Surrogate-model predictions

R-3m Sb2Te3(0001)/Fm-3m SnTe(111) by estimated r²SCAN+rVV10 => interface separation energy 0.45 J/m²
F-43m ZnS(111)B/Fd-3m Si(111) by estimated r²SCAN+rVV10 => interface separation energy 1.63 J/m²